# ML estimates for real and hypothetical materials (not simulated directly)

Sc$_6$Ta$_2$C$_7$ (210) (P4$_3$32); ML-DFT-r2SCAN; work function: 3.34 eV
CoRu$_3$ (131) (Cmmm); ML-DFT-r2SCAN; work function: 4.87 eV
Pt$_2$Ni (201) (P4/m); ML-DFT-r2SCAN; work function: 5.26 eV
Pt2Ge (I4/mmm), (101) surface; ML-DFT-r2SCAN; work function: 4.97 eV